Rough figures, taken from calculations and perturbed at random

* monoclinic HfO2 (P21/c), F on O's site next to Nb on Hf's site: approximate HSE06 hybrid DFT binding energy ((F$_\text{O}$-Nb$_\text{Hf}$)$^{2+}$ from F$_\text{O}^{+}$ + Nb$_\text{Hf}^{+}$, > 0 is attractive) -0.34 eV